Estimates from a network trained on simulations for possibly hypothetical materials:

We ran ML-DFT-r2SCAN on WFeV₂O₈ (space group C2/m) (evaluated at temperature T = 300 K) and found that its monoisotopic lattice thermal conductivity is 6 W m⁻¹ K⁻¹.
We ran ML-DFT-r2SCAN on SrNbF7 (space group P21/m) (at 300 K) and found that its monoisotopic lattice thermal conductivity is 1.1 W m⁻¹ K⁻¹.
We ran ML-DFT-r2SCAN on In₆Al₃As₁₀P₃ (space group Imm2) and found that its isotropic average of the lattice thermal conductivity tensor at 300 K without isotopic disorder (phonon Boltzmann equation, r2SCAN meta-GGA) is 8 W m⁻¹ K⁻¹.
When PtSeO₅ (space group P2₁/c) (evaluated at temperature T = 300 K) is calculated with ML-r²SCAN+rVV10, the monoisotopic lattice thermal conductivity is 15 W m⁻¹ K⁻¹.